# Predictions of a model fitted to DFT for known or invented materials

* film of Ti3Cd on Al2O3: ML-r²SCAN (remark: a learned potential made the glass; this method failed a lab check) effective work function 3.7 eV